{"compound": "tetragonal Ni7AgGe2", "space_group": "I4/mmm", "method": "ML-r2SCAN", "minimum unscreened plasma energy over polarizations [eV]": 3.88}
{"compound": "hexagonal Y3Rh2CuIn3", "space_group": "P-62m", "method": "ML-r2SCAN", "minimum unscreened plasma energy over polarizations [eV]": 3.16}
{"compound": "orthorhombic Zr3Sn", "space_group": "Immm", "method": "ML-r2SCAN", "minimum unscreened plasma energy over polarizations [eV]": 3.03}
{"compound": "orthorhombic Ca4Au3Sn", "space_group": "Pbcn", "method": "ML-r2SCAN", "minimum unscreened plasma energy over polarizations [eV]": 2.39}